Calculated results with some random noise added

| Crystal | Case | Functional | Binding energy (positive if they attract) (Mg_Hf(-2) + Nb_Hf(-1) → Mg_Hf–Nb_Hf(-3)) [eV] |
|---|---|---|---|
| monoclinic HfO2 | Mg substituting for Hf next to a Nb_Hf substitution | approximate HSE06 | -0.35 |